Mg2CdP2 (P3m1); ML-DFT (r2SCAN) (remark: without LO-TO splitting); maximum zone-center phonon frequency (no LO-TO splitting) 341 cm⁻¹
orthorhombic ScNb2O2N3 (Cmcm); ML-DFT (r2SCAN); effective hole mass 1.00 m0
Nb2B3(010) deposited on In(110), coincidence cell 4; ML-r2SCAN+rVV10 (remark: this method failed a lab check); W_sep 2.75 J/m²
Si0.96875Ge0.03125/Al0.5Ga0.5As0.75P0.25 on Ge(001); ML-HSE06 with spin–orbit coupling (remark: this method failed a lab check); hole barrier from Si0.96875Ge0.03125 into Al0.5Ga0.5As0.75P0.25 0.25 eV